Machine-learning estimates, not calculations

Compound  Theory  Remark  Ideal work of separation [J m⁻²]
P42/mnm MoO2(100) on P6/mmm CoSn(20-21)  ML-estimated r²SCAN+rVV10  -  1.6
GeO2 (110) [P4_2/mnm] with a LiRhO2 (10-14) [R-3m] overlayer  ML-estimated r²SCAN+rVV10  -  1.4
BAs (111)A [F-43m] with a Ho2O2Se (0001) [P-3m1] overlayer  ML-estimated r²SCAN+rVV10  -  2.1
Pt3Sn(111) on Ta-ended Ta2B(001) (CuAl2 structure)  ML-estimated r²SCAN+rVV10  this method has passed no lab check, and failed one on pairs that react  4.8
SrSi6N8 (010) [Imm2] with a ZrW2 (111) [Fd-3m] overlayer  ML-estimated r²SCAN+rVV10  this method failed a lab check: work of separation  3.3
ZrO2 (001) [P4_2/nmc] with a TbZn (100) [Pm-3m] overlayer  ML-estimated r²SCAN+rVV10  this method failed a lab check: work of separation  2.7
CdF2 (111) [Fm-3m] with a GaAs (111)B [F-43m] overlayer  ML-estimated r²SCAN+rVV10  -  0.7
NbRu (101) [P4/mmm] with a Co (10-11) [P6_3/mmc] overlayer  ML-estimated r²SCAN+rVV10  -  5
AlInAs2 (100) [P-4m2] [zincblende (110)] with an YP (100) [Fm-3m] overlayer  ML-estimated r²SCAN+rVV10  this method failed a lab check: work of separation  1
RuO2 (101) [P4_2/mnm] with a RuB2 (100) [Pmmn] overlayer  ML-estimated r²SCAN+rVV10  -  3.4
Cs2HgO2 (001) [I4/mmm] with a PtSn (10-10) [P6_3/mmc] overlayer  ML-estimated r²SCAN+rVV10  this method failed a lab check: work of separation  0.4
YGe (010) [Cmcm] with a Ti3O (0001) [P-31c] overlayer  ML-estimated r²SCAN+rVV10  -  3.2